Estimates, from a fitted model

ML-estimated band gap [electron-volts]
SrCaFe4O8 | 2.4
FeAlCr4S8 [F-43m] | 1.1
SnHgIrS4 | 1.4
KMg2BO3F2 | 7.7
N1.25B0.75 | 4.8
Ni0.85Fe0.15I2 | 2.1
LuH2BrO5 | 4.8
MnC2(ON)2 [No. 12] | 4.7
Rb0.05Cs0.95CrW2S6 | 0.71
Gd2Te3MoO12 | 3.3
La3Ta2N5O2 | 1.7
MgZr2(PO5)2 | 5.8
Ba0.95Sn0.05SrZnWO6 | 3.6
Ru3RhPSe3O7 | 1.0
NiTe0.05S1.95 | 0.48
LiEu0.98Sn0.02P | 0.8
Zn0.89Cu0.11Al2O4 | 4.3
La12AsO20 | 4.8
Al0.6In0.4Ag1.75Bi5.75S11 | 1.1
CsCe1.9Pr0.1CuSe4 | 1.5
ScAgP1.6Y0.4S6 | 2.2
PrYO3 | 5.3
Sr0.2Cd0.8O | 2.5
Cs2NaInI6 | 2.2